# ML estimates

We ran ML-r2SCAN+rVV10 on Im-3m Li(110) on Pnma SrZnO2(001) (remark: this method failed a lab check) and found that its work of separation is 1.54 J/m².
When BeO(10-10)/orthorhombic perovskite BaTiO3(100) is calculated with ML-r2SCAN+rVV10 (remark: this method failed a lab check), the work of separation is 1.32 J/m².
We ran ML-r2SCAN+rVV10 on OsAs2(010)/InS(010) (remark: this method failed a lab check) and found that its work of separation is 1.33 J/m².
When Ni2Si(001)/SnO2(100) is calculated with ML-r2SCAN+rVV10 (remark: this method failed a lab check), the work of separation is 2.17 J/m².
When P-4m2 InGaAs2(100) [zincblende (110)] on Pm-3m LaAlO3(100) is calculated with ML-r2SCAN+rVV10 (remark: this method failed a lab check), the work of separation is 0.94 J/m².
We ran ML-r2SCAN+rVV10 on LiTl(110)/Ba2TiO4(001) (remark: this method failed a lab check) and found that its work of separation is 0.86 J/m².
When Cmcm ZrGe2(001) on P4/nmm PrOI(001) is calculated with ML-r2SCAN+rVV10 (remark: this method failed a lab check), the work of separation is 0.31 J/m².
We ran ML-r2SCAN+rVV10 on Si(100)/CuGaTe2(103) (remark: this method failed a lab check) and found that its work of separation is 1.52 J/m².
When Tl2PtCl6(111)/Si(111), lattice match 3 is calculated with ML-r2SCAN+rVV10 (remark: this method failed a lab check), the work of separation is 1.27 J/m².
We ran ML-r2SCAN+rVV10 on PdSi(111)/NbAs(001), lattice match 4 (remark: this method failed a lab check) and found that its work of separation is 3.96 J/m².
We ran ML-r2SCAN+rVV10 on TiO2(110) (P42/mnm)/MnF2(100) (remark: this method failed a lab check) and found that its work of separation is 1.06 J/m².
We ran ML-r2SCAN+rVV10 on InSiTe3(0001)/monoclinic Ga2O3(100) (remark: this method failed a lab check) and found that its work of separation is 0.31 J/m².
When SrBi2O4(100)/Cs2PtC2(11-20) is calculated with ML-r2SCAN+rVV10 (remark: this method failed a lab check), the work of separation is 0.32 J/m².
When P63/mmc Os(0001) on P-3m1 ZrTe2(0001) is calculated with ML-r2SCAN+rVV10 (remark: this method failed a lab check), the work of separation is 1.40 J/m².
When Hf(0001)/ZrSi2(010) is calculated with ML-r2SCAN+rVV10 (remark: this method failed a lab check), the work of separation is 4.90 J/m².
We ran ML-r2SCAN+rVV10 on C2/m As2Te3(001) on Pm-3m BaSnO3(100) (remark: this method failed a lab check) and found that its work of separation is 0.63 J/m².
We ran ML-r2SCAN+rVV10 on CuBS2(110)/orthorhombic CsPbBr3(010) (remark: this method failed a lab check) and found that its work of separation is 0.34 J/m².
We ran ML-r2SCAN+rVV10 on PbTe(100)/hexagonal CdS(10-10) (remark: this method failed a lab check) and found that its work of separation is 0.46 J/m².
When Gd2BiO2(001)/GeS(100) is calculated with ML-r2SCAN+rVV10 (remark: this method failed a lab check), the work of separation is 1.88 J/m².
We ran ML-r2SCAN+rVV10 on Bi(0001)/YCuO2(11-20) (remark: this method failed a lab check) and found that its work of separation is 0.50 J/m².
When Fm-3m TiN(100) on Pm-3m SrTiO3(110) is calculated with ML-r2SCAN+rVV10 (remark: this method failed a lab check), the work of separation is 1.24 J/m².
We ran ML-r2SCAN+rVV10 on NbB(010)/TaN(10-10) (P-62m) (remark: this method failed a lab check) and found that its work of separation is 4.89 J/m².
When Mg3Sb2(01-11)/HfSe3(001) is calculated with ML-r2SCAN+rVV10 (remark: this method failed a lab check), the work of separation is 0.51 J/m².
When Fm-3m TaN(100) on P6/mmm NbAu2(11-20) is calculated with ML-r2SCAN+rVV10 (remark: this method failed a lab check), the work of separation is 3.04 J/m².
We ran ML-r2SCAN+rVV10 on Na4OI2(001)/BeS(110) (remark: this method failed a lab check) and found that its work of separation is 0.16 J/m².
When R-3c LaCuO3(11-20) on Fm-3m Rh(100) is calculated with ML-r2SCAN+rVV10 (remark: this method failed a lab check), the work of separation is 3.12 J/m².
We ran ML-r2SCAN+rVV10 on Si3Ge(112) [diamond structure (110)]/InGaN2(010) [wurtzite (10-10)] (remark: this method failed a lab check) and found that its work of separation is 2.58 J/m².
When PaOBr3(001)/BaMg2P2(10-11) is calculated with ML-r2SCAN+rVV10 (remark: this method failed a lab check), the work of separation is 0.32 J/m².
We ran ML-r2SCAN+rVV10 on Co2AlSi2(11-20)/CdSnAs2(110) (remark: this method failed a lab check) and found that its work of separation is 1.55 J/m².
We ran ML-r2SCAN+rVV10 on GeSe(100)/Bi(0001) (remark: this method failed a lab check) and found that its work of separation is 0.41 J/m².
We ran ML-r2SCAN+rVV10 on Fe3Si(111)/Si2CN4(100) (remark: this method failed a lab check) and found that its work of separation is 1.99 J/m².
We ran ML-r2SCAN+rVV10 on P-6m2 TaN(11-20) on P-3m1 Ti2O(0001) (remark: this method failed a lab check) and found that its work of separation is 4.93 J/m².